Calculated results with some random noise added

β-Si3N4, interstitially diffusing As with charge -1 / approximate r2SCAN / migration barrier (along [0 0 1]) 0.45 eV
MgO [Fm-3m], Sn migration by the interstitial mechanism, rock-salt, charge +2 / approximate HSE06 / long-range migration barrier (in all three dimensions) 2.04 eV
o-HfO2 [Pca21], nearest-neighbour pair of the Al-on-Hf substitution and Ta at a site normally held by Hf / approximate HSE06 (remark: some electrons of Al_Hf–Ta_Hf(-3) may be the host's own) / (-2/-3) level measured from the valence band maximum 5.16 eV
zinc-blende SiC, complex of phosphorus replacing a silicon atom and phosphorus in place of one silicon atom / approximate HSE06 / binding energy (positive if they attract) (Fermi level at mid-gap) -0.34 eV
In2O3 [Ia-3], +5 state of interstitial Sb, bixbyite / approximate r2SCAN (remark: In r2SCAN a form with the displaced host atom further from the guest, or the host further rearranged, lies up to 1.4 eV below the lowest compact form) / kinetic barrier to long-range diffusion (in all three dimensions) 1.26 eV
wurtzite BeO [P63mc], vacancy on the oxygen site / approximate HSE06 / transition level above valence band (0/-2) 8.71 eV
YOF [R-3m], S interstitial in charge state +2, rhombohedral / approximate r2SCAN (remark: In r2SCAN a form with the displaced host atom further from the guest, or the host further rearranged, lies up to 0.6 eV below the lowest compact form; In r2SCAN the search met a form with two or more host atoms on other elements' sites, 2.3 eV under the path's top) / long-range migration barrier (within the (0 0 1) plane) 1.46 eV
diamond cubic Si, nearest-neighbour pair of the V_Si defect and Te substituting for Si / approximate HSE06 / transition level above valence band (-1/-2) 1.3 eV
hexagonal BN, B_N-V_N pair / approximate HSE06 (remark: B_N–v_N(-1) has rearranged away from the named sites) / transition level above valence band (0/-1) 3.42 eV
beta-Ga2O3, substitutional zirconium on the gallium sublattice beside substitutional carbon on the oxygen sublattice / approximate HSE06 / neutral binding energy 0.57 eV
bulk 2H-WS2, hydrogen atom at an interstitial site / approximate HSE06 / ε(0/-1) referenced to the valence band edge 0.53 eV
HfZrO4 [Pc], La on Hf's site next to Si on Hf's site, an ordered alloy / approximate HSE06 (remark: the host may rearrange around La_Hf–Si_Hf(+1)) / +1/0 level relative to the VBM 0.73 eV
α-quartz GeO2 [P3121], F on the O sublattice in the first coordination shell of F substituting for O / approximate HSE06 / binding energy (positive if they attract) (F_O(-1) + F_O(+1) → F_O–F_O(0)) 2.02 eV
zircon-type HfSiO4, Al on Si's site next to Al on Si's site / approximate HSE06 (remark: the host may rearrange around Al_Si–Al_Si(+2)) / energy released by the reaction Al_Si(+1) + Al_Si(+1) → Al_Si–Al_Si(+2) 1.25 eV
wurtzite GaN, complex of C in place of one Ga atom and a V_N vacancy / approximate HSE06 (remark: C_Ga–v_N can rearrange into a lower defect) / binding energy (positive if they attract) (C_Ga(+1) + v_N(+3) → C_Ga–v_N(+4)) 1.11 eV
diamond (C), As_C substitutional defect adjacent to substitutional S on the C site / approximate HSE06 (remark: As_C–S_C(+3) may not be converged) / stabilization energy of the pair in As_C(+1) + S_C(+2) → As_C–S_C(+3) -3.39 eV
α-Al2O3, first-neighbour pair formed by one Ga atom in place of a host Al atom and H at an interstitial site / approximate HSE06 / binding energy of the -1 complex 0.56 eV
wurtzite AlN, complex of boron replacing an aluminum atom and carbon replacing a nitrogen atom / approximate HSE06 / binding energy in the neutral charge state 0.8 eV
rhombohedral LiTaO3, Sb atom at an interstitial site in the +5 charge state / approximate r2SCAN / rate-limiting migration barrier (within the (0 0 1) plane) 4.54 eV
CoSi2 [Fm-3m], vanadium migration by the vacancy mechanism, fluorite-type, on Co's site, paired with a vacancy of Co / approximate r²SCAN (remark: The search reached its limit of time before it had tried every likely hop, so a lower path is likelier than usual) / energy barrier for three-dimensional migration 2.78 eV
cuprite Cu2O, interstitial H as a nearest neighbour of Cl at a site normally held by O / approximate HSE06 / thermodynamic charge transition level (+1/0) from the valence band 0.3 eV
monoclinic ZrO2, N substituting for O and the Cl-on-O substitution on neighbouring sites / approximate HSE06 / charge-neutral pair binding energy 3.46 eV
cubic Y2O3 [Ia-3], Y monovacancy adjacent to one N atom in place of a host O atom / approximate HSE06 / ε(0/-3) above the valence band maximum 3.18 eV
zinc-blende AlAs, nearest-neighbor pair of a Te_As substitution and Si at an Al site / approximate HSE06 / pair binding energy at total charge 0 1.14 eV
TaN [P-6m2], vacancy-assisted Au on Ta sites (with V_Ta), WC-type / approximate r2SCAN / migration enthalpy (within the (0 0 1) plane) 3.38 eV
α-quartz SiO2, Ga at a site normally held by Si as a nearest neighbour of one P atom in place of a host Si atom / approximate HSE06 (remark: the host may rearrange around Ga_Si–P_Si(-2)) / binding energy (positive if they attract) (Ga_Si(-1) + P_Si(-1) → Ga_Si–P_Si(-2)) 0.08 eV
zinc-blende GaAs [F-43m], nearest-neighbour configuration of the Zn-on-Ga substitution and Si on the Ga sublattice / approximate HSE06 / binding energy (positive if they attract) (Fermi level at the valence band's top) 0.33 eV
zinc-blende InP, vacant P site immediately neighbouring Zn occupying one In site / approximate HSE06 / binding energy (positive if they attract) (Zn_In(-1) + v_P(+1) → Zn_In–v_P(0)) 0.94 eV
C-type Sc2O3, N atom occupying an O site paired with Si in place of one Sc atom / approximate HSE06 / binding energy in the neutral charge state 4.07 eV
zircon, ZrSiO4, nearest-neighbour pair of the H_i defect and a vacancy left by a missing Zr atom / approximate HSE06 / stabilization energy of the pair in v_Zr(-2) + H_i(+1) → v_Zr–H_i(-1) 2.86 eV
rhombohedral LaAlO3, Mg_Al-N_O complex / approximate HSE06 (remark: Mg_Al–N_O(0) is lower with its parts further apart) / binding energy (positive if they attract) (between neutral defects) 1.67 eV
CaF2 [Fm-3m], F interstitial paired with a F_i interstitial / approximate HSE06 / neutral complex dissociation energy 0.4 eV